Ba2Be2Si3Sb2P6 in P-1, No. 2 | ML-r2SCAN | specific heat cv at 298 K: 0.401 J/g·K
CsBaLi2Fe4SnTe8 in Pmmm, No. 47 | ML-HSE06 | estimated electronic band gap Eg with SOC included: 1.10 eV
amorphous Fe95Ta5 | ML-r2SCAN (remark: a learned potential made the glass) | average coordination number Z: 12.8
LaNiAuGa2 in P4/nmm, No. 129 | ML-r2SCAN | rms electron group velocity at EF: 4.80 ×10⁵ m/s